ML estimates for known or invented materials:

At the ML-r²SCAN+U+rVV10 level, SnPbZn2O6 in Pc, monoclinic shows a density of 7.80 g/cc. According to ML-DFT (r2SCAN), BaCuSi2 in Cmcm has an ε2^inter(1 eV) of 18.3. At the ML-DFT (r2SCAN) level, Mn5Si3 in Im-3m, cubic shows a net spin moment of 0.876 μ_B/atom. According to ML-r²SCAN+rVV10 shifted to the HSE06 gap, Sr2ZnCoO2S2 in P3m1 has a maximum theoretical PV efficiency for a 0.5-micrometer-thick absorber (direct absorption only) of 0.9 %.